Surrogate-model predictions

estimated HSE06 run on diamond cubic Si in Fd-3m, nearest-neighbour pair of a single Au atom replacing Si and the Zn-on-Si substitution finished: binding energy (positive if they attract) (Au_Si(0) + Zn_Si(0) → Au_Si–Zn_Si(0)) = 1.68 eV